Surrogate-model predictions

We ran ML-HSE06 on the nearest-neighbour configuration of the Na interstitial and Si on the In sublattice in zinc-blende InP and found that its complex binding energy for total charge +2 is -0.4 eV.

When boron in place of one gallium atom next to iron in place of one gallium atom in beta-Ga2O3 is calculated with estimated HSE06, the binding energy at E_F = the host's own trapped hole's level is -0.01 eV.

We ran ML-predicted HSE06 on Mn on Al's site next to interstitial Al in wurtzite AlN (P63mc) and found that its binding energy for all-neutral constituents is 4.64 eV.

When Lu substituting for Ga paired with S at a N site in wurtzite GaN (P63mc) is calculated with surrogate HSE06, the binding energy (Fermi level at the conduction band's bottom) is -0.16 eV.

When the complex formed by a substitutional Mg impurity at the Zr site and an interstitial vanadium atom in monoclinic zirconia (P2$_{1}$/c, #14) is calculated with ML-estimated HSE, the binding energy (positive if they attract) (Mg_Zr(-2) + vanadium_i(+3) → Mg_Zr–vanadium_i(+1)) is 2.3 eV.

We ran estimated HSE06 on Sn at a site normally held by W paired with one Ti atom in place of a host W atom at nearest-neighbour distance in 2H-WS2 (P63/mmc) and found that its pair binding energy at total charge -3 is -0.82 eV.

When a single C atom replacing N paired with C on the N sublattice at nearest-neighbour distance in beta-Si3N4 (P63/m) is calculated with ML-HSE06, the fixed-charge binding energy for C_N(0) + C_N(0) → C_N–C_N(0) is 0.83 eV.

When the Sc-on-Al substitution next to the K interstitial in sapphire (Al2O3) is calculated with ML-HSE06, the binding energy at E_F = the valence band's top is -0.05 eV.

We ran ML-estimated HSE06 on a nearest-neighbor pair of a H_i interstitial and Na at a Ga site in zinc-blende GaAs and found that its association energy for Na_Ga(-1) + H_i(+1) → Na_Ga–H_i(0) is 1.09 eV.

When the B_Zn-F_i pair in wurtzite ZnO is calculated with surrogate HSE06, the binding energy (Fermi level at mid-gap) is 0.94 eV.

We ran surrogate HSE06 on an extra Cu atom between lattice sites directly beside Ge at a site normally held by Si in α-quartz SiO2 and found that its Fermi-level-dependent binding energy at the valence band's top is 0.04 eV.

We ran ML-predicted HSE06 on the nearest-neighbour pair of substitutional F on the O site and the Ca_In substitutional defect in bixbyite In2O3 and found that its reaction energy gain for Ca_In(0) + F_O(+1) → Ca_In–F_O(+1) is 0.45 eV.

When silicon-site vanadium neighboring silicon-site titanium in 4H-SiC (P6₃mc) is calculated with surrogate HSE06, the binding energy for p-type limit, E_F = E_v (energy released on pairing) is 0.19 eV.

We ran ML-predicted HSE06 hybrid DFT on an Ag substitutional adjacent to interstitial vanadium in c-silicon and found that its Eb (Ag_Si⁰ + vanadium_i⁺ → (Ag_Si–vanadium_i)⁺, positive = bound) is 1.37 eV.

When the Li_Zr substitutional defect directly beside Re on the Zr sublattice in zircon (ZrSiO4) is calculated with ML-predicted HSE06, the Fermi-level-dependent binding energy at the valence band's top is -0.63 eV.

When Al substituting for B directly beside Br at a site normally held by N in hexagonal BN is calculated with ML-predicted HSE06, the reaction energy gain for Al_B(-1) + Br_N(0) → Al_B–Br_N(-1) is 2.22 eV.

We ran surrogate HSE06 on Sn on Ge's site next to Zr on Ge's site in germanium and found that its charge-conserving binding energy for Sn_Ge(0) + Zr_Ge(0) → Sn_Ge–Zr_Ge(0) is -0.01 eV.

When the nearest-neighbour configuration of one Ge atom in place of a host Zn atom and one Zr atom in place of a host Zn atom in cubic ZnS is calculated with ML-estimated HSE06, the binding energy (positive if they attract) (Fermi level at the valence band's top) is -1.57 eV.

We ran estimated HSE06 on Na in place of one Zr atom next to Y substituting for Zr in HfZrO4 (Pc) (an ordered alloy) and found that its binding energy (attraction positive) for Na_Zr(0) + Y_Zr(-1) → Na_Zr–Y_Zr(-1) is 0.39 eV.

When substitutional Zr on the Zn site as a nearest neighbour of Li on the Zn sublattice in crystalline InGaZnO4, with Ga and Zn ordered in rows is calculated with ML-predicted HSE06, the binding energy (positive if they attract) (Li_Zn(-1) + Zr_Zn(+2) → Li_Zn–Zr_Zn(+1)) is 0.9 eV.

When a complex of a B_Hf substitution and Zr replacing a Hf atom in monoclinic HfO2 is calculated with surrogate HSE06, the reaction energy gain for B_Hf(-3) + Zr_Hf(0) → B_Hf–Zr_Hf(-3) is 0.13 eV.

We ran ML-estimated HSE06 on the Fe_Al substitutional defect immediately neighbouring N at a site normally held by O in rhombohedral LaAlO3 and found that its association energy for Fe_Al(+1) + N_O(+3) → Fe_Al–N_O(+4) is 0.29 eV.

We ran ML-predicted HSE06 on the Br-on-O substitution paired with Sb substituting for Ge at nearest-neighbour distance in α-quartz GeO2 (P3121) and found that its binding energy for all-neutral constituents is 0.89 eV.

When a nitrogen atom occupying a sulfur site paired with interstitial lithium in 2H-MoS2 is calculated with ML-HSE06, the binding energy (positive if they attract) (Fermi level at the conduction band's bottom) is 0.88 eV.

When a complex of As at an O site and N at an O site in MgO (Fm-3m) is calculated with surrogate HSE06, the fixed-charge binding energy (q = +1) is 1.59 eV.

We ran ML-predicted HSE06 on Ag on Sn's site next to interstitial Na in cassiterite (SnO2) and found that its energy released by the reaction Ag_Sn(+1) + Na_i(+1) → Ag_Sn–Na_i(+2) is -0.05 eV.

We ran ML-HSE06 on a complex of a Ge atom occupying a Ca site and an extra, interstitial Mn atom in fluorite CaF2 and found that its neutral complex dissociation energy is 1.6 eV.

When the nearest-neighbour configuration of a vacant P site and the P monovacancy in zinc-blende GaP is calculated with ML-predicted HSE06, the binding energy (positive if they attract) (v_P(-1) + v_P(-1) → v_P–v_P(-2)) is 0.69 eV.

We ran ML-predicted HSE06 on a nearest-neighbor pair of S replacing an As atom and F replacing an As atom in cubic BAs and found that its fixed-charge binding energy for F_As(+1) + S_As(+1) → F_As–S_As(+2) is 0.1 eV.

When the 1NN complex of Zn substituting for Si with the Co_i defect in zinc-blende SiGe (F-43m) (an ordered alloy) is calculated with ML-predicted HSE06, the energy released by the reaction Zn_Si(-2) + Co_i(+1) → Zn_Si–Co_i(-1) is 0.92 eV.